# Properties predicted by machine learning for known or invented materials (not calculations)

Calculations on the (001) face of triclinic HgBa in P-1, triclinic with ML-DFT-r2SCAN yield a vacuum work function of 2.30 eV.
With ML-DFT-r2SCAN, we obtain for hexagonal Pt9Pd3Nb20O4 in P63/mcm, hexagonal an electrical resistivity at 300 K of 165 μΩ cm.
With ML-r2SCAN, quasi-harmonic to first order, we obtain for rhombohedral LuNaO2 in R-3m, rhombohedral a r²SCAN orientation-averaged coefficient of linear thermal expansion at room temperature of 13.6 ppm/K.
With ML-DFT-r2SCAN, we obtain for the neutral O vacancy in tetragonal Ag2CaO2 in I41/amd, tetragonal (O-rich) an E_form of 2.74 eV.
Calculations on a Te-on-O substitution in triclinic silver dimolybdate (Ag2Mo2O7) in P-1, triclinic with ML-r2SCAN with HSE06 band edges (remark: further charges may be stable) yield a (0/+) donor level above the valence band of 1.36 eV.
With an ML model of a learned potential, we obtain for amorphous Mg52La42Ti6 oxide a density of 4.78 g cm⁻³.
Calculations on hexagonal W6PdMoV3 in P63mc, hexagonal with ML-DFT-r2SCAN yield an estimated bandgap of 0.00 eV.
With ML-r2SCAN, quasi-harmonic to first order, we obtain for monoclinic PtPdCo21Be4Mn3 in P2/m, monoclinic a r²SCAN orientation-averaged coefficient of linear thermal expansion at room temperature of 11.4 ppm/K.
With ML-HSE06 + spin-orbit coupling, we obtain for the Ga0.1875Al0.8125N/Ga0.875In0.125N interface, strained to In0.125Ga0.875N (0001) (remark: this method failed a lab check) a conduction band lineup (In0.125Ga0.875N measured from Al0.8125Ga0.1875N) of -1.26 eV.
Calculations on monoclinic Mo5Mn3PbSr7O24 in Cm, monoclinic with ML-r2SCAN+U yield an effective mass of a hole (m*_h) of 2.89 mₑ.
Calculations on a Nb-on-O substitution in monoclinic magnesium oxalate (MgC2O4) in P21/c, monoclinic with an ML model of the study of a defect (r2SCAN, against HSE06's band edges) (remark: further charges may be stable) yield a defect formation energy for a midgap Fermi level, minimized over the allowed atomic chemical potentials of 6.01 eV.
Calculations on the Ag(111)/K2PtS2(001) contact, lattice match 2 with ML-r2SCAN+rVV10 with HSE06 band edges (remark: this method failed a lab check) yield an n-type SBH of 1.86 eV.
Calculations on the (010) face of orthorhombic Ru2YB2 in Fddd, orthorhombic with ML-DFT-r2SCAN yield a vacuum work function of 4.26 eV.
Calculations on Fm-3m Al(110) on Pnma YAlO3(001) with ML-r2SCAN+rVV10 with HSE06 band edges (remark: this method failed a lab check) yield an n-type SBH of 3.13 eV.
With ML-RPBE, we obtain for the (11-21) face of hexagonal CuMg4Sc in P-62m, hexagonal a H adsorption energy (RPBE) of -0.62 eV.
Calculations on the (0001) face of rhombohedral Hf2CdBaO6 in R-3, rhombohedral with ML-DFT-r2SCAN yield a meta-GGA (r2SCAN) adsorption energy for *H of 1.15 eV.
With ML-DFT-r2SCAN, we obtain for LaGe/β-Ga2O3(100) an interfacial energy γ of -3.47 J m⁻².
With ML-PBEsol + spin-orbit coupling, we obtain for monoclinic Rh3CaC2 in C2/c, monoclinic an electrical resistivity at 300 K of 53 μΩ cm.
With ML-DFT-r2SCAN, we obtain for hexagonal In3PdSc8 in P63mc, hexagonal a formation energy per atom of -0.52 eV per atom.
Calculations on the Al0.25Ga0.75As0.8125P0.1875/Mg0.9375Zn0.0625S interface, strained to GaAs (001) with ML-HSE06 + spin-orbit coupling (remark: this method failed a lab check) yield a valence band lineup (Al0.25Ga0.75As0.8125P0.1875 measured from Zn0.0625Mg0.9375S) of 2.34 eV.
Calculations on Cu3CaCr4Te12 in Im-3 with ML-r2SCAN+U yield a formation energy per atom of -0.39 eV per atom.
With ML-r2SCAN+rVV10, we obtain for hexagonal PuBa2Cs12H2Br18 in P63/m, hexagonal an electron band mass of 29 mₑ.
With ML-DFT-r2SCAN, we obtain for SiAsSe glass (atomic ratio Si:As:Se = 9:45:46) (remark: a learned potential made the glass) a DC dielectric constant of 9.9.
Calculations on amorphous As18Se79B3 with ML-r2SCAN+rVV10 (remark: a learned potential made the glass) yield a density of 4.24 g cm⁻³.
With ML-r2SCAN with HSE06 band edges, we obtain for Pd5In3/Si(110) (remark: this method failed a lab check) an n-type SBH of 0.62 eV.
With ML-r2SCAN+rVV10, we obtain for In2SbSe5 in P-3m1 an estimated bandgap of 0.00 eV.
With ML-r2SCAN+U on a learned potential's paths, we obtain for migration of the Sr vacancy in monoclinic strontium titanate (SrTiO3) in C2/m, monoclinic (ion charge: 2, path: the easiest) a migration barrier of 1.67 eV.
With ML-DFT-r2SCAN, we obtain for monoclinic SrSe2S in P21, monoclinic an optical dielectric constant calculated with r2SCAN of 7.07.
Calculations on orthorhombic Se2O in Pnna, orthorhombic with ML-r2SCAN and r2SCAN+rVV10 yield a static ε_r of 9.4.
Calculations on the Ga0.25Al0.75As/Ge0.46875Si0.53125 interface, strained to GaAs (001) with ML-HSE06 + spin-orbit coupling (remark: this method failed a lab check) yield a valence band lineup (Al0.75Ga0.25As measured from Si0.53125Ge0.46875) of -0.64 eV.
Calculations on bilayer CdInP2Se6 with ML-r2SCAN+rVV10 (remark: this method failed a lab check) yield a work of separation of 0.258 J m⁻².
With ML-DFT-r2SCAN, we obtain for La23.2In16.8O60 glass (remark: a learned potential made the glass) a DC dielectric constant of 21.7.